Note that the room-temperature ML-estimated refractive index of K3MoS3ClO is 1.9.
The standard ML-estimated index n of K2BaV2FeO8 is 2.03.
Slide 4: Sr2CoPt0.08Si1.92O7 at a glance
ML-estimated index of refraction: 1.64
The ML-estimated refractive index characteristic of calcium gold fluoride (CaAu2F8) is 1.6.
The ML-estimated refractive index of BaYFeCu0.4Co0.6O4.95 has a value of 2.3.
The ML-estimated refractive index of Pr2TiWO8 is 2.18 (room temperature).
Working with calcium yttrium fluoride (Ca0.91Y0.24F2.09)? Remember its ML-estimated refraction index is 1.5.